iron in aluminum at 900 K was studied in ML-DFT-r2SCAN, where its ΔG_seg at grain boundaries equals -0.34 eV. Within ML-DFT-r2SCAN, AlTaO4 [I41md] is found to have a CBM effective mass of 1.31 m_e. the TiHgCu2S4 (110) surface [P-42m] was studied in ML-RPBE, where its energy of hydrogen adsorption with the revised Perdew–Burke–Ernzerhof (RPBE) functional equals 0.56 eV. Ca4Zn2Co12P10Rh [P4/mmm] was studied in ML-DFT-r2SCAN, where its modulus of elasticity in shear equals 85 GPa. an YGa6 contact on Ge(111) was studied in ML-r²SCAN with HSE06 band edges (remark: this method failed a lab check), where its Schottky barrier Φn equals 0.41 eV. Within ML-DFT-HSE06, ZrAlGeMo2O11 [P4/mmm] is found to have an ion-clamped dielectric constant of 5.20. Within ML-DFT-r2SCAN, ScLi4SbO6 [P-6m2] is found to have a CBM effective mass of 0.67 m_e. Within ML-DFT-HSE06, InNd4K3Te8 [R-3m] (remark: 4f levels left out) is found to have an estimated band gap Eg of 1.07 eV. Cu2GeS3(010) (Cc) on a LaCuOSe(100) (P4/nmm) substrate was studied in ML-r²SCAN+rVV10 with HSE06 band edges, where its valence band offset (Cu2GeS3 relative to LaCuOSe) equals 0.06 eV. Within ML-r²SCAN+rVV10, a neutral Se monovacancy in La5Se5S [C2/m] (Se-rich growth conditions) is found to have a formation energy E_f of 4.92 eV. Within ML-DFT-r2SCAN, NiAg3Ge3Pd4 [C2/m] is found to have a bare plasma frequency ωpl of 4.81 eV. ErAu on Si(110) was studied in ML-DFT-r2SCAN, where its interface energy E_int equals 0.49 J/m^2. GaLiSi5Ge2Sb2P3 [Cm] was studied in ML-r²SCAN+rVV10, where its modulus of elasticity in shear equals 25.0 GPa. PdMo2Ni3 [P4/mmm] was studied in ML-DFT-r2SCAN, where its bare plasma frequency ωpl equals 5.33 eV. the Sr3As4(010) (Fdd2)/Sb2Se3(100) (Pnma) interface was studied in ML-r²SCAN+rVV10 (remark: this method failed a lab check), where its ideal work of separation equals 0.57 J/m^2. 54SiO2-26TiO2-20ZrO2 glass (mol%) was studied in ML-DFT-r2SCAN (remark: a learned potential made the glass), where its static dielectric constant equals 9.0.